According to ML-r²SCAN, a (10-11)-oriented NbZr7 surface [P-6m2, no. 187] has a surface energy σ of 1.9 J/m2.
According to ML-r²SCAN+rVV10 with HSE06 band edges, tetragonal Mo3B2 (100)/β-Ba2TiO4 (001) (remark: this method failed a lab check) has an n-SBH of 2.0 eV.
According to ML-HSE06 on a learned potential's paths, V_{Mg} migration in Al2MgN4Sn [I-42m, no. 121] (ion charge: 2, path: the easiest) has an activation energy for migration of 3.1 eV.
According to ML-r²SCAN with HSE06's shift, amorphous 89SiO₂–11TiO₂ (mol%) (remark: a learned potential made the glass; this method failed a lab check) has a predicted band gap energy by the Tauc method of 5.2 eV.
At the ML-r²SCAN level, the (101) surface of RbIn3O5 [P2/m] shows an E_vac − E_VBM of 5.0 eV.
According to ML-HSE, a (001)-oriented Al14P16Zn surface [P2/m, no. 10] (from the bulk band edges) has an E_vac − E_VBM of 5.7 eV.
At the ML model of the study of a defect (r²SCAN+rVV10, against HSE06's band edges) level, Cu on Zn's site in MgZnSn2As4 [I-4] (remark: further charges may be stable) shows an energy of formation of the defect with the Fermi energy at the gap centre, in the growth limit that favours it of 0.5 eV.
According to ML-r²SCAN+rVV10, Ca2PaRb3S6 [C2/m, no. 12] (remark: without LO-TO splitting) has a maximum zone-center phonon frequency (no LO-TO splitting) of 316 cm⁻¹.
According to ML-r²SCAN, Sr3Mg6Al3Zn13Ag2 [P-62m] has a rigidity modulus of 30 GPa.
According to ML-HSE, a (10-12)-oriented InO6TeY surface [P-31c, no. 163] (from the bulk band edges) has an E_vac − E_VBM of 8.5 eV.
At the ML-r²SCAN+U+rVV10 level, a (0001)-oriented BiCl6KMn surface [P312, no. 149] shows a surface energy σ of 0.2 J/m2.
At the ML-r²SCAN+rVV10 level, amorphous Si30.1Al3.9B3.1La1.5O38N23.3 (remark: a learned potential made the glass) shows a density ρ of 2.8 g/cc.